Estimated by a model fitted to DFT

| Crystal | Method | Interfacial work of separation [J/m2] |
|---|---|---|
| oP10-CrB4(101) on tetragonal Mo2B(001) | ML-predicted r2SCAN+rVV10 | 4.82 |